A fitted model's guesses (not simulated directly).

ML-HSE06 + spin-orbit coupling predicts that the junction between InAs and InAlAs (In content 37.5%), pseudomorphic on GaAs(001) (remark: this method failed a lab check) has an electron barrier from the first layer into the second of 0.89 eV. ML-r²SCAN+rVV10 predicts that C8H10I2 [No. 15] has a bulk modulus of 10.7 GPa. ML-r²SCAN+rVV10 gives Cs5V2Se6(100) surface [No. 1] a surface energy of 0.23 J/m². ML-r²SCAN+rVV10 with HSE06 band edges predicts that a film of tetragonal PrOCl(001) on rhombohedral InSe(0001) (remark: 4f levels left out) has a valence offset (film less substrate) of -2.23 eV. ML-r2SCAN predicts that Li2BeGeS4(1-10) surface [No. 1] (from the bulk band edges) has an ionization energy of 6.48 eV. ML-r²SCAN+rVV10 gives bilayer AlGeTe (remark: this method failed a lab check) a work of separation of 0.241 J/m². ML-r2SCAN gives a-SiO2/(Al,Mg)Ox/a-HfO2 (interlayer with Al:Mg = 50:50 and 10.9×10¹⁴ cations cm⁻²) (remark: a learned potential made the glass; this method failed a lab check; the HfO2 is largely crystalline) a threshold shift of -0.129 V. ML-r²SCAN+rVV10 gives amorphous Ti76In16S8 oxide (remark: a learned potential made the glass) a formation energy of -3.02 eV/atom. ML-r²SCAN+rVV10 with HSE06 band edges predicts that Ge on Bi's site in Y3Au3Bi4 [I-43d] (in the growth that favours it most) (remark: further charges may be stable) has a formation energy with Fermi level in mid gap of 0.47 eV. ML-HSE06 predicts that Mn8PdPtS16 [P-4m2] has a predicted band gap of 0.00 eV. ML-r²SCAN+rVV10 predicts that Zr3InN [P4/mbm] has a bulk modulus of 145 GPa. an ML model of a learned potential predicts that non-crystalline SiYLaOxNy (Si:Y:La = 65:25:10, O:N = 78:22) has a density of 3.72 g/cm³. ML-r²SCAN with hybrid band edges gives the a-Ta0.6Si0.4O2.3–4H-SiC interface (remark: a learned potential made the glass; this method failed a lab check) an electron barrier of 0.79 eV. ML-r2SCAN gives PbHg15Cd16O32(100) surface [No. 12] an ionization energy of 4.91 eV. ML-r2SCAN gives a-ZrO2 covered by CoTl (remark: a learned potential made the glass) a unrelaxed work of separation of 0.28 J/m². ML-r²SCAN+rVV10 gives CuPd(110)/antifluorite-type Li2O(110) (remark: this method failed a lab check) a work of separation of 1.25 J/m². ML-r2SCAN gives Sr2YbPtO6 [No. 14] a formation energy of -2.43 eV per atom. ML-r²SCAN+rVV10 with HSE06 band edges predicts that indium at the cadmium position in Ag2CdSnTe4 [No. 82] (remark: further charges may be stable) has a transition level above valence band (+1/0) of 0.79 eV. ML-r²SCAN+rVV10 gives Rh2CaRu4Bi3 [No. 115] a predicted band gap of 0.00 eV. ML-HSE06 gives GdH2Cl(10-17) surface [No. 166] (from the bulk band edges) an ionization energy of 5.39 eV. ML-r2SCAN predicts that the (20-21) surface of Sb2Ge7 [P-3m1] has a work function of 4.62 eV. ML-r²SCAN0 gives C8H16LiNO [No. 2] an electronic permittivity of 2.31. ML-r2SCAN gives non-crystalline Si0.27As0.11Sb0.27Te0.35 (remark: a learned potential made the glass) a static dielectric constant of 22.1. ML-r²SCAN+rVV10 gives Au(001)/Al-terminated 211 MAX-type Nb2AlC(0001) (remark: this method failed a lab check) a work of separation of 3.51 J/m². ML-r2SCAN gives Ti3N2 [No. 167] a bulk modulus of 240 GPa. ML-r²SCAN+U predicts that MgIn2VO6 [P1] has an electron effective mass of 3.8 electron masses. an ML model of a dielectric-dependent hybrid + spin-orbit coupling gives the junction between BiAlO3 and CaZr0.75Ti0.25O3, pseudomorphic on SrGeO3(001) (remark: this method failed a lab check) an electron barrier from the first layer into the second of 1.18 eV. an ML model of a dielectric-dependent hybrid + spin-orbit coupling predicts that the junction between PbSnO3 and La0.5Y0.5ScO3, pseudomorphic on Sr0.5Pb0.5SnO3(001) (remark: this method failed a lab check) has a hole barrier from the first layer into the second of 0.57 eV. ML-r²SCAN+rVV10 gives LiLaSn(111) surface [No. 216] a surface energy of 0.87 J/m². ML-r²SCAN+rVV10 predicts that the cubic BaO(100)/hexagonal MoTe2(0001) interface (remark: this method failed a lab check) has a work of separation of 0.39 J/m². ML-r²SCAN and r²SCAN+rVV10 predicts that Cd3Te2O2F4 [Pnnn] has an electronic permittivity of 4.13. ML-r²SCAN+rVV10 with HSE06 band edges gives α-In2Se3 monolayer (tetrahedral In down) contacted by Pd(111) (remark: this method failed a lab check) an electron barrier of 0.61 eV.